{"compound": "Sn2CTe", "space_group": "P63/mmc", "system": "C and Te on each other's sites, charge: 0", "method": "ML-r2SCAN", "formation energy of a close antisite pair [eV]": 3.96}
{"compound": "HfPdO4", "space_group": "P1", "system": "(Hf_Pd + Pd_Hf) defect complex, charge: 0", "method": "ML-r2SCAN", "formation energy of a close antisite pair [eV]": 0.06}
{"compound": "Ti3CuN4", "space_group": "Pbcm", "system": "(Ti_Cu + Cu_Ti) defect complex, charge: 0", "method": "ML-r2SCAN", "formation energy of a close antisite pair [eV]": 0.90}
{"compound": "PbSnS3", "space_group": "C2", "system": "(Sn_S + S_Sn) defect complex, charge: 0", "method": "ML-r2SCAN+rVV10", "formation energy of a close antisite pair [eV]": 3.24}
{"compound": "V2Zn3", "space_group": "I4/mmm", "system": "one vanadium and one zinc atom with their lattice sites swapped, charge: 0", "method": "ML-r2SCAN", "formation energy of a close antisite pair [eV]": 1.10}
{"compound": "CrB-type ScGa", "system": "(Ga_Sc + Sc_Ga) defect complex, charge: 0", "method": "ML-r2SCAN", "formation energy of a close antisite pair [eV]": 4.03}
{"compound": "Ag2HgSiS4", "space_group": "Pnna", "system": "Ag and Hg on each other's sites, charge: 0", "method": "ML-r2SCAN", "formation energy of a close antisite pair [eV]": 0.22}
{"compound": "NaLaP2O7", "space_group": "Pnma", "system": "Na and La on each other's sites, charge: 0", "method": "ML-r2SCAN", "formation energy of a close antisite pair [eV]": 1.44}
{"compound": "Pb3Bi2Se6", "space_group": "R-3m", "system": "(Pb_Bi + Bi_Pb) defect complex, charge: 0", "method": "ML-r2SCAN+rVV10", "formation energy of a close antisite pair [eV]": 0.12}
{"compound": "Fe₃ErC", "space_group": "R3̄m", "system": "Er–Fe antisite pair, charge: 0", "method": "ML-r2SCAN", "formation energy of a close antisite pair [eV]": 3.24}
{"compound": "In7SbPb3O15", "space_group": "Pbcm", "system": "O and In on each other's sites, charge: 0", "method": "ML-r2SCAN", "formation energy of a close antisite pair [eV]": 6.30}
{"compound": "InAsTe3", "space_group": "Cmc21", "system": "(Te_In + In_Te) defect complex, charge: 0", "method": "ML-r2SCAN", "formation energy of a close antisite pair [eV]": 1.08}
{"compound": "Ca3PdGa10O20", "space_group": "C2/m", "system": "(Ga_Pd + Pd_Ga) defect complex, charge: 0", "method": "ML-r2SCAN", "formation energy of a close antisite pair [eV]": 0.37}
{"compound": "CoC", "space_group": "I4/mmm", "system": "(Co_C + C_Co) defect complex, charge: 0", "method": "ML-r2SCAN", "formation energy of a close antisite pair [eV]": 4.07}
{"compound": "UH13C16N5O14", "space_group": "P-1", "system": "C and H on each other's sites, charge: 0", "method": "ML-r2SCAN", "formation energy of a close antisite pair [eV]": 1.04}
{"compound": "Ba3Y(CO3)F7", "space_group": "Cmcm", "system": "Ba and Y on each other's sites, charge: 0", "method": "ML-r2SCAN", "formation energy of a close antisite pair [eV]": 1.86}